Estimates, from a fitted model

For each compound: ML-estimated modulus of compression [GPa]; ML-estimated highest phonon frequency [cm^-1]; ML-estimated average atomic volume [Å³]; ML-estimated elastic modulus [gigapascals]
LaAl12Co4: 114 413 15.5 200
CaCo0.3136Rh0.0553Ni1.571As2: 78 270 16.6 100
Mo7B3: 311 570 12.3 410
Nb2.6H0.4B2: 254 900 11.4 440
NaLiO: 62 465 11.0 100
HoBiO3: 87 612 15.1 110
EuHO2: 97 1621 11.6 110
Au0.55Os0.45CrSe4: 56 300 21 74
CaNaF3: 57 416 13.8 78
LaSc2SbAs2: 74 254 25 110
BiP: 43.8 276 26 59
FeGe3: 114 283 15.6 160
Mn3Cu0.91Ge0.09N0.86: 124 565 12.1 210
ZrV3O6: 176 700 10.6 200
YbFe4P12: 150 509 13.8 270
Mg0.25Cd0.75Zn2: 62 225 17.1 90
HfOSe: 129 545 16.5 140
Ba3MoRu3O12: 91 853 14.7 100
diphosphorus trisulfide: 13.7 557 23 27
Re2Si: 294 397 13.6 340
B6Ge2Ni6Yb: 198 753 10.3 240
Ba3Br9Ga: 22.3 213 33 26
Ir0.67Ru0.33 [Fm-3m]: 337 207 13.9 530
SmGdTe3 [C2/m]: 49.5 170 32 60